ML estimates for possibly hypothetical materials

Calculations on Ge1 Se5 Sr4 [I4, no. 79] with ML-HSE06 yield an electronic contribution to the dielectric constant of 5.6.
Calculations on F4 Rb2 V1 [I4/mmm, no. 139] with ML-r²SCAN yield an ε∞ (r2SCAN) of 2.3.
Calculations on Cs1 Sb1 Te2 [P63/mmc, no. 194] with ML-r²SCAN yield an ε∞ (r2SCAN) of 12.
Calculations on O13 Ra5 V3 [P63/m, no. 176] with ML-HSE06 yield an electronic contribution to the dielectric constant of 3.3.